| formula | space group | theory | predicted band gap [eV] |
|---|---|---|---|
| BiTiNbO6 | P1 | ML-r2SCAN+U | 2.8 |